Machine-learning estimates, not calculations

[surrogate HSE06] HfO2 (Pca21), Ag on Hf's site next to Al on Hf's site (remark: shallow levels aren't counted): charge-state transition level (2−/3−) referenced to the VBM = 2.15 eV